{"compound": "Rb2NaInF6", "space_group": "Fm-3m, #225", "method": "ML-r2SCAN with spin–orbit coupling", "VB spin-splitting coefficient α [eV Å]": 0.000}